Learned estimates of DFT results (not calculations):

Lu3TaO7 (P-1, #2) by ML-HSE -> predicted E_gap 5.09 eV
AgCu(TeO4)2 (P-1, #2) by ML-r²SCAN -> hole effective mass mh* 3.3 m0
MgZnO2 (Pmc21, #26), Ga_{Zn} by ML-HSE (remark: further charges may be stable) -> (+/0) donor level above the valence band 3.83 eV
SrRuO4 (P21/c) by ML-r²SCAN -> electron effective mass m* 13.3 m0
Pb(SbF6)F (P-1, #2) by ML-r2SCAN+rVV10 -> bulk elastic modulus 40.6 GPa
AlGaAs (Al fraction 0.4375)/GaSb heterojunction on GaAs0.625Sb0.375(001) by ML-HSE06 + SOC (remark: this method failed a lab check) -> CBO (GaSb relative to Al0.4375Ga0.5625As) 0.16 eV
Bi3Mn2O7 (P21) by ML-r2SCAN+U -> shear elastic modulus 26.9 GPa
K0.5Na0.5TaO3/Sr0.5Pb0.5SnO3 heterojunction on NdScO3(001) by an ML model of a dielectric-dependent hybrid + SOC (remark: this method failed a lab check) -> CBO (Sr0.5Pb0.5SnO3 relative to K0.5Na0.5TaO3) 0.09 eV